Surrogate-model predictions

With ML-HSE06, we obtain for the N–vacancy complex (N_O–V_N) in sinoite (Si2N2O) a binding energy of the complex (positive = bound) for neutral pair from neutral constituents of 2.22 eV.
With estimated HSE06, we obtain for Zn on In's site next to interstitial C in bixbyite In2O3 (Ia-3) (remark: shallow levels aren't counted) an E(3+/+) - E_VBM of 2.34 eV.
With ML-predicted HSE06, we obtain for the As–Zn complex (As_O–Zn_Si) in hafnon (HfSiO4) (remark: shallow levels aren't counted) an E(+/0) - E_VBM of 2.84 eV.
With estimated HSE06, we obtain for the C–Sb complex (C_Ge–Sb_Ge) in Ge-I a binding energy of the complex (positive = bound) for (C_Ge-Sb_Ge)[-] from C_Ge[0] + Sb_Ge[+] + 2 e⁻ of 0.13 eV.
Calculations on interstitial vanadium diffusion in bixbyite Sc2O3 (3+ charge state) with surrogate r2SCAN yield a migration barrier of 1.87 eV.
With ML-HSE06, we obtain for Al on W's site next to Sn on W's site in 2H-WSe2 (P63/mmc) a binding energy of the complex (positive = bound) for (Al_W-Sn_W)[2-] from Al_W[-] + Sn_W[-] of -0.03 eV.
Calculations on the Ba–Co complex (Ba_In–Co_i) in zinc-blende InP (F-43m) with ML-estimated HSE06 (remark: shallow levels aren't counted) yield an E(+/0) - E_VBM of 0.59 eV.
Calculations on the Ni–Ni complex (Ni_Hf–Ni_i) in baddeleyite-type HfO2 with ML-HSE06 yield a binding energy of the complex (positive = bound) for Fermi level at the conduction band minimum of 0.75 eV.
Calculations on the Ni–O complex (Ni_i–O_i) in 4H-SiC with estimated HSE06 yield a binding energy of the complex (positive = bound) for (Ni_i-O_i)[+] from Ni_i[+] + O_i[0] of 1.15 eV.
Calculations on interstitial F next to interstitial K in α-quartz SiO2 (P3221) with ML-estimated HSE06 yield a binding energy of the complex (positive = bound) for (F_i-K_i)[+] from F_i[0] + K_i[+] of 0.4 eV.
Calculations on B on C's site next to a vacancy of C in C (Fd-3m) with ML-predicted HSE06 (remark: shallow levels aren't counted) yield an E(-/2-) - E_VBM of 3.28 eV.
Calculations on the La–Si complex (La_B–Si_N) in cubic BN with ML-HSE06 yield a binding energy of the complex (positive = bound) for neutral pair from neutral constituents of 0.9 eV.
Calculations on the Fe–W complex (Fe_Be–W_Be) in α-BeO with ML-predicted HSE06 (remark: shallow levels aren't counted) yield an E(-/2-) - E_VBM of 7.98 eV.
Calculations on the Re–Cr complex (Re_Sr–Cr_i) in tetragonal SrTiO3 with ML-predicted HSE06 yield a binding energy of the complex (positive = bound) for Fermi level at the host's own trapped hole's level of -0.23 eV.
Calculations on Ta_i diffusion in ordered zinc-blende Si0.5Ge0.5 (3+ charge state) with estimated HSE06 yield a migration barrier of 1.83 eV.
Calculations on the Cd–Li complex (Cd_Si–Li_Si) in Si-I with ML-predicted HSE06 yield a binding energy of the complex (positive = bound) for neutral pair from neutral constituents of 2.11 eV.